Predictions of a model fitted to DFT for possibly hypothetical materials (not calculations).

CsNdS2(10-14) slab in R-3m by ML-r²SCAN+rVV10 (remark: 4f levels left out) -> ionisation energy 4.6 eV
K7O2Br3(1 1 0) slab in I4/mmm by ML-r²SCAN -> ionisation energy 2.2 eV
CsCu2PS4 in Pmn21, (110) surface by ML-r²SCAN -> ionisation energy 3.7 eV
N5H4(1 0 0) slab in P2_1/m by ML-r²SCAN+rVV10 -> ionisation energy 5.8 eV
CaMo2S3(1 0 -2) slab in P-1 by ML-r²SCAN -> ionisation energy 4.1 eV
Fr3CsRu4Cl4O24(1 0 0) slab in P-1 by ML-r²SCAN -> ionisation energy 5.5 eV
FrRbS(1 0 0) slab in I4_1cd by ML-r²SCAN -> ionisation energy 2.5 eV
CdIn2SnC2O4F12 in C2/c, (24-1) surface by ML-r²SCAN+rVV10 -> ionisation energy 8.8 eV
CaLaAgSe2Te(0 1 1) slab in Cmcm by ML-r²SCAN -> ionisation energy 5.3 eV
aluminum monotelluride(10-14) slab in R3m by ML-r²SCAN -> ionisation energy 5.3 eV
C19H13N5O2(2 0 -1) slab in Cc by ML-r²SCAN -> ionisation energy 5.4 eV
Ga2P3O9F3(0001) slab in P6_3/m by ML-r²SCAN+rVV10 -> ionisation energy 8.3 eV
MgSnAsP(1 0 2) slab in I2_12_12_1 by ML-r²SCAN+rVV10 -> ionisation energy 5.4 eV
ZnCo2S3(1 1 0) slab in Cmc2_1 by ML-r²SCAN -> ionisation energy 5.8 eV
BaIn2Se2S2(0 1 1) slab in Cccm by ML-r²SCAN+rVV10 -> ionisation energy 6.3 eV
ScAlSe3(3-2-12) slab in R-3 by ML-r²SCAN -> ionisation energy 6.2 eV